rhombohedral B4 Lu3 O12 Tm1 in R3 by ML-HSE06 hybrid DFT (remark: 4f levels left out) → predicted electronic band gap 6.79 eV
monoclinic S3 Sb1 Te1 in P21/c by ML-HSE06 hybrid DFT → predicted electronic band gap 0.81 eV
cubic Li1 Ni1 Sc1 Si1 in F-43m by ML-HSE06 hybrid DFT → predicted electronic band gap 0.94 eV
RbAgS in Cmcm by ML-HSEsol → predicted electronic band gap 3.04 eV
KGaGe2F8 in P21/m by ML-HSE06 hybrid DFT → predicted electronic band gap 5.51 eV
trigonal Ba9 Hf2 Mo1 N12 in P-3m1 by ML-HSE06 hybrid DFT → predicted electronic band gap 1.02 eV
cubic Ge1 Mn3 O4 in P-43n by ML-HSE06 hybrid DFT → predicted electronic band gap 1.94 eV
orthorhombic Sb2 Te3 in Pnma by ML-HSE06+D3 → predicted electronic band gap 0.69 eV
monoclinic Br1 Cu1 H1 O1 in P21/c by ML-HSE06 hybrid DFT → predicted electronic band gap 2.67 eV
triclinic Li16 Mg15 S8 Se24 W1 in P1 by ML-HSE06 hybrid DFT → predicted electronic band gap 1.39 eV
trigonal Ba1 Cl6 Rb1 Y1 in P-31c by ML-HSE06 hybrid DFT → predicted electronic band gap 6.76 eV
trigonal F14 K1 Mg2 Rb1 Zr2 in P-3m1 by ML-DD-RSH-CAM with spin-orbit coupling → predicted electronic band gap 11.26 eV
orthorhombic Ga2 Ge1 Ni3 in Pnma by ML-HSE06 hybrid DFT → predicted electronic band gap 0.00 eV
triclinic Au4 Bi7 O18 Y1 in P1 by ML-HSE06 hybrid DFT → predicted electronic band gap 2.27 eV
tetragonal Cu4 Hf1 O33 P9 V3 in P4mm by ML-HSE06 hybrid DFT → predicted electronic band gap 2.28 eV
monoclinic Te9 V2 in C2/c by ML-DD-RSH-CAM with spin-orbit coupling → predicted electronic band gap 0.93 eV